Approximate values from a learned model for materials that may not exist

compound; space group; case; method; remark; result
Cu₂Sb/Si(111) interface; -; -; ML-r2SCAN; -; interface energy 0.51 J/m2
cubic GaSb(110) on top of tetragonal Ba₂SnO₄(001); -; -; ML-r2SCAN+rVV10 with HSE06 band edges; -; valence-band offset (GaSb minus Ba₂SnO₄) 2.67 eV
melt-quenched amorphous 53.4ZnO·17.4In₂O₃·22.4SiO₂·6.8Ta₂O₅; -; -; ML-r2SCAN; a learned potential made the glass; total dielectric constant (electronic + ionic) 13.1
Ru(101̄0)/monolayer GaS junction; -; -; ML-r2SCAN+rVV10; -; unrelaxed work of adhesion 1.39 J/m2
orthorhombic BiSnSc₄O; Cmcm, No. 63; -; ML-r2SCAN; -; bare plasma frequency ω_pl 2.29 eV
Pna21 CdP2(100) on Cmc21 Rb2S3(010); -; -; ML-r2SCAN+rVV10 with HSE06 band edges; -; valence-band offset (CdP₂ minus Rb₂S₃) 0.54 eV
cubic PbK₄Si₃; P4̄3n, No. 218; temperature: 300; ML-r2SCAN; -; isotopically pure average lattice thermal conductivity at 300 K (r2SCAN, BTE) 0.43 W m-1 K-1
TaCr₂/β-Ga₂O₃(100) interface; -; -; ML-r2SCAN; -; interface energy -0.51 J/m2
(112) tetragonal IrTcSi₃ surface; P4̄c2, No. 116; -; ML-r2SCAN; -; VBM depth below vacuum 4.92 eV
AlAu gate electrode on a-ZrO₂, interfacial oxygen 2 nm⁻²; -; -; ML-r2SCAN; a learned potential made the glass; unrelaxed W_sep 2.94 J/m2
orthorhombic P₂TiO₅; Cmc2₁, No. 36; -; ML-r2SCAN, quasi-harmonic to first order; -; average linear CTE at 300 K (r2SCAN) 6.4 ppm/K
monoclinic TlNbPr₂₄C₂O₃₉; Cc, No. 9; V(Pr)⁰ center, under praseodymium-rich conditions; ML-r2SCAN; -; defect formation energy 7.17 eV
tetragonal Pd₂HoC₂; P4/mbm, No. 127; -; ML-r2SCAN, quasi-harmonic to first order; -; average linear CTE at 300 K (r2SCAN) 10.0 ppm/K
amorphous Si52Ca32B16 oxynitride with 29% N; -; -; ML-r2SCAN with HSE06's shift; "a learned potential made the glass; this method failed a lab check"; predicted optical band gap E_g from the Tauc plot 5.41 eV
Al4SeN4O3F16; P-1; Te on F's site; ML-r2SCAN with HSE06 band edges; further charges may be stable; E(0/-1) - E_VBM 3.53 eV
trigonal AuPd₃Ni₂; P3̄m1, No. 164; pair of Pd_Au and Au_Pd antisite defects, charge: 0; ML-r2SCAN; -; formation energy of a pair of neighbouring anti-site defects 0.05 eV
orthorhombic Sn₃BeSbN; Imm2, No. 44; -; ML-r2SCAN+rVV10; -; predicted energy band gap 0.00 eV
zinc-blende AlSb(110) on top of orthorhombic V₂MoO₈(010), fit 2; -; -; ML-r2SCAN+rVV10 with HSE06 band edges; -; valence-band offset (AlSb minus V₂MoO₈) 1.52 eV
Yb₃Ge₅/ZnO(101̄0) interface; -; -; ML-r2SCAN; -; interface energy -1.63 J/m2
amorphous Cu83Hf17 oxynitride with 69% N; -; -; ML-r2SCAN with HSE06's shift; "a learned potential made the glass; this method failed a lab check"; predicted optical band gap E_g from the Tauc plot 2.38 eV
CuSnO3; P63/mmc; -; ML-r2SCAN+U; -; rigidity modulus 57 GPa
monoclinic Pd₂La₂Ca₃; C2/m, No. 12; -; ML-r2SCAN; -; formation energy from the elements -0.45 eV/atom
hexagonal Al₃CuCo₂Zr₃; P6̄2m, No. 189; -; ML-r2SCAN; -; formation energy from the elements -0.50 eV/atom
In₀.₆₈₇₅Ga₀.₃₁₂₅As/GaP interface on a (001) Al₀.₅Ga₀.₅P substrate; -; -; ML-HSE06 with spin–orbit coupling; this method failed a lab check; valence-band offset (In₀.₆₈₇₅Ga₀.₃₁₂₅As minus GaP) 0.93 eV